Neural-network predictions for real and hypothetical materials (not calculations).

Task: estimate the ML-r²SCAN+rVV10 result for 98GeO₂·2In₂O₃ glass (remark: a learned potential made the glass).
Answer: formation energy -1.69 eV/atom

Task: estimate the ML-r²SCAN+rVV10 result for 46.2HfO₂·23.1Y₂O₃·16.9Ta₂O₅·13.8La₂O₃ glass (remark: a learned potential made the glass).
Answer: formation energy -3.65 eV/atom

Task: estimate the ML-r2SCAN result for glassy Ti₅₉Cu₄₁ (remark: a learned potential made the glass).
Answer: formation energy 0.02 eV/atom

Q: What does ML-r²SCAN+rVV10 give for amorphous Sn68Na22Au10 oxide (remark: a learned potential made the glass)?
A: The formation energy is -1.73 eV/atom.

Task: estimate the ML-r²SCAN+rVV10 result for Al₀.₇₇Zr₀.₂₃O₀.₇₉₁N₀.₅₅ glass (remark: a learned potential made the glass).
Answer: formation energy -2.48 eV/atom

Task: estimate the ML-r²SCAN+rVV10 result for 44.2SnO₂·42.1HfO₂·5.3In₂O₃·8.4WO₃ glass (remark: a learned potential made the glass).
Answer: formation energy -2.57 eV/atom

Task: estimate the ML-r²SCAN+rVV10 result for Ga₂₉Te₅Se₅₈S₈ glass (remark: a learned potential made the glass).
Answer: formation energy -0.40 eV/atom

Task: estimate the ML-r2SCAN result for amorphous Zr49Y51 (remark: a learned potential made the glass).
Answer: formation energy 0.17 eV/atom

Q: What does ML-r²SCAN+rVV10 give for amorphous Al83Y9La8 oxynitride with 47% N (remark: a learned potential made the glass)?
A: The formation energy is -2.38 eV/atom.

Task: estimate the ML-r²SCAN+rVV10 result for amorphous Hf49Si38Ir13 oxide (remark: a learned potential made the glass).
Answer: formation energy -3.16 eV/atom

Q: What does ML-r²SCAN+rVV10 give for a-Zr22.6Al8.9Hf4.4Sr1.1O51.6N11.3 (remark: a learned potential made the glass)?
A: The formation energy is -3.18 eV/atom.

Task: estimate the ML-r²SCAN+rVV10 result for 60.1SiO₂·27.3Ga₂O₃·12.6La₂O₃ glass (remark: a learned potential made the glass).
Answer: formation energy -2.77 eV/atom

Task: estimate the ML-r2SCAN result for amorphous Fe85B10Nb5 (remark: a learned potential made the glass).
Answer: formation energy 0.10 eV/atom

Task: estimate the ML-r²SCAN+rVV10 result for Ge₄₃As₃₄Se₂₃ glass (remark: a learned potential made the glass).
Answer: formation energy 0.02 eV/atom

Task: estimate the ML-r²SCAN+rVV10 result for 36.5Ta₂O₅·27Nb₂O₅·26.1GeO₂·10.4Ga₂O₃ glass (remark: a learned potential made the glass).
Answer: formation energy -2.69 eV/atom

Task: estimate the ML-r²SCAN+rVV10 result for 91.2HfO₂·3.6La₂O₃·5.2SiO₂ glass (remark: a learned potential made the glass).
Answer: formation energy -3.71 eV/atom

Q: What does ML-r²SCAN+rVV10 give for 59.6Al₂O₃·32.7Ta₂O₅·7.7SiO₂ glass (remark: a learned potential made the glass)?
A: The formation energy is -3.12 eV/atom.

Task: estimate the ML-r²SCAN+rVV10 result for amorphous Ta86Si14 oxide (remark: a learned potential made the glass).
Answer: formation energy -3.01 eV/atom

Task: estimate the ML-r²SCAN+rVV10 result for 65.8HfO₂·22.1La₂O₃·12.1Ta₂O₅ glass (remark: a learned potential made the glass).
Answer: formation energy -3.65 eV/atom

Q: What does ML-r²SCAN+rVV10 give for P₁₈Te₅₅S₂₇ glass (remark: a learned potential made the glass)?
A: The formation energy is 0.08 eV/atom.

Task: estimate the ML-r2SCAN result for amorphous Cu63B9Zr20Co8 (remark: a learned potential made the glass).
Answer: formation energy -0.06 eV/atom

Q: What does ML-r²SCAN+rVV10 give for amorphous Hf58La22Sr20 oxide (remark: a learned potential made the glass)?
A: The formation energy is -3.68 eV/atom.

Task: estimate the ML-r²SCAN+rVV10 result for amorphous B47Al41Zr12 oxide (remark: a learned potential made the glass).
Answer: formation energy -2.95 eV/atom

Task: estimate the ML-r2SCAN result for glassy Zr₆₈Si₁₆B₁₆ (remark: a learned potential made the glass).
Answer: formation energy -0.36 eV/atom

Q: What does ML-r²SCAN+rVV10 give for 73.3SnO₂·22GeO₂·4.7In₂O₃ glass (remark: a learned potential made the glass)?
A: The formation energy is -1.72 eV/atom.

Task: estimate the ML-r²SCAN+rVV10 result for 48.4Al₂O₃·36.1SiO₂·9.8P₂O₅·5.7Li₂O glass (remark: a learned potential made the glass).
Answer: formation energy -3.01 eV/atom

Task: estimate the ML-r²SCAN+rVV10 result for Co₅Se₉₅ glass (remark: a learned potential made the glass).
Answer: formation energy 0.04 eV/atom

Task: estimate the ML-r²SCAN+rVV10 result for 64.9TeO₂·24.3Al₂O₃·10.8Ta₂O₅ glass (remark: a learned potential made the glass).
Answer: formation energy -2.12 eV/atom

Q: What does ML-r²SCAN+rVV10 give for Al₀.₆₃Sc₀.₂₆Si₀.₁₁O₀.₆₂₂N₀.₆₂₂ glass (remark: a learned potential made the glass)?
A: The formation energy is -2.35 eV/atom.

Q: What does ML-r²SCAN+rVV10 give for amorphous Si67Ti23B10 oxide (remark: a learned potential made the glass)?
A: The formation energy is -2.98 eV/atom.

Task: estimate the ML-r²SCAN+rVV10 result for Mg₁₁Si₁₇As₂₉S₄₃ glass (remark: a learned potential made the glass).
Answer: formation energy -0.52 eV/atom

Q: What does ML-r2SCAN give for glassy W₈₂Ti₉Hf₉ (remark: a learned potential made the glass)?
A: The formation energy is 0.34 eV/atom.